AgPdCuZn in R3m, rhombohedral / ML-r2SCAN meta-GGA / longitudinal sound speed: 4.26 km/s